Machine-learning estimates, not calculations

At the ML-predicted r2SCAN+rVV10 level, a Cu2SnTe3(101) [Imm2]/platinum manganese (110) [P4/mmm] junction shows a work of separation of 1.83 J m-2.
According to ML-predicted r2SCAN+rVV10, a HoTl(100) [Pm-3m]/titanium dioxide (112) [I41/amd] junction (remark: this method failed a lab check: work of separation) has a work of separation of 2.83 J m-2.
At the ML-predicted r2SCAN+rVV10 level, I-42m Zr3GeO8(001) on Pmc21 ScAlN2(010) [wurtzite (10-10)] shows a work of separation of 2.09 J m-2.
At the ML-predicted r2SCAN+rVV10 level, a strontium zirconate (001) [Pnma]/zinc phosphide (100) [P42/nmc] junction shows a work of separation of 1.22 J m-2.
At the ML-predicted r2SCAN+rVV10 level, a tribarium silicate (001) [I4/mcm]/cesium hexachloroplumbate(IV) (100) [Fm-3m] junction shows a work of separation of 0.42 J m-2.
According to ML-predicted r2SCAN+rVV10, P4/nmm LaCuOSe(102) on P4/nmm BiOI(001) has a work of separation of 0.46 J m-2.
According to ML-predicted r2SCAN+rVV10, a molybdenum diboride (10-14) [R-3m]/uranium trioxide (110) [Pm-3m] junction (remark: this method failed a lab check: work of separation) has a work of separation of 1.56 J m-2.
According to ML-predicted r2SCAN+rVV10, a dinickel boride (211) [I4/mcm]/molybdenum dioxide (100) [P42/mnm] junction has a work of separation of 1.45 J m-2.
According to ML-predicted r2SCAN+rVV10, an YRh2(110) [Fd-3m]/thorium monophosphide (100) [Fm-3m] junction has a work of separation of 2.83 J m-2.
At the ML-predicted r2SCAN+rVV10 level, a lanthanum dihydride (111) [Fm-3m]/alumina(100) [C2/m] junction (remark: this method failed a lab check: work of separation) shows a work of separation of 0.55 J m-2.
At the ML-predicted r2SCAN+rVV10 level, a gallium arsenide (110) [F-43m]/ScAuSn(110) [F-43m] junction shows a work of separation of 1.39 J m-2.
At the ML-predicted r2SCAN+rVV10 level, an yttrium sesquicarbide (110) [I-43d]/cadmium telluride (110) [F-43m] junction (remark: this method failed a lab check: work of separation) shows a work of separation of 1.5 J m-2.